ML estimates for materials that may not exist:

With ML-r²SCAN+U, we obtain for the (011) face of TaScO₄ in #13 (from the bulk band edges) an EA of 2.41 eV.

With ML-hybrid DFT (HSE06), we obtain for the (110) face of MgNi₂O₆ in #136 (from the bulk band edges) an EA of 6.34 eV.

With ML-DFT (r2SCAN), we obtain for the (101) surface of HgAgSF in P4/nmm (from the bulk band edges) an EA of 5.12 eV.

With ML-hybrid DFT (HSE06), we obtain for the (0001) surface of RbSbF6 in R-3 (from the bulk band edges) an EA of 2.93 eV.

With ML-r²SCAN+rVV10, we obtain for the (001) surface of ZnIn2SiAs4 in I-42m (from the bulk band edges) an EA of 3.95 eV.

With ML-hybrid DFT (HSE06), we obtain for the (001) face of NbCuRb₂Te₄ in #70 (from the bulk band edges) an EA of 2.91 eV.

Calculations on the (131) face of La₂S₃ in #12 (from the bulk band edges) with ML-hybrid DFT (HSE06) yield an EA of 3.25 eV.

Calculations on the (141) face of FeF₄ in #14 (from the bulk band edges) with ML-hybrid DFT (HSE06) yield an EA of 7.89 eV.

Calculations on the (102) face of C₇H₆CuMo₂As₄O₇ in #2 (from the bulk band edges) with ML-r²SCAN+rVV10 yield an EA of 4.20 eV.

Calculations on the (1-11) face of MgBe₂AsO₄ in #1 (from the bulk band edges) with ML-hybrid DFT (HSE06) yield an EA of 2.53 eV.

With ML-r²SCAN+rVV10, we obtain for the (101) face of ZnMg₂S₃ in #9 (from the bulk band edges) an EA of 3.11 eV.

With ML-hybrid DFT (HSE06), we obtain for the (001) face of SmTeO₃Cl in #62 (from the bulk band edges) (remark: 4f levels left out) an EA of 2.47 eV.

Calculations on the (100) face of Ru₂TiCrLa₄O₁₂ in #14 (from the bulk band edges) with ML-hybrid DFT (HSE06) yield an EA of 2.68 eV.

Calculations on the (111) surface of MnPdO4 in Fdd2 (from the bulk band edges) with ML-hybrid DFT (HSE06) yield an EA of 6.35 eV.

Calculations on the (112) face of SrRb₂Se₄O₁₄ in #2 (from the bulk band edges) with ML-r²SCAN+U yield an EA of 3.87 eV.

With ML-hybrid DFT (HSE06), we obtain for the (131) surface of Cd5CuO6 in C2/m (from the bulk band edges) an EA of 4.00 eV.